Learned estimates of DFT results for possibly hypothetical materials (not simulated directly):

With ML-r²SCAN+rVV10, we obtain for the (110) surface of Au2Pt3 (space group P4/nmm) a vacuum work function of 5.61 eV.
Calculations on CoYb(CN₂)₂ (space group #60) with ML-r2SCAN yield an electron effective mass of 5.8 m_0.
With ML-r2SCAN, we obtain for Pt₃Hf in contact with a-HfO₂ (remark: a learned potential made the glass) an unrelaxed W_sep of 2.22 J/m2.
Calculations on amorphous 41.8In₂O₃·22.1Al₂O₃·23ZnO·13.1SnO₂ with ML-r2SCAN (remark: a learned potential made the glass) yield a static dielectric constant ε_0 of 13.7.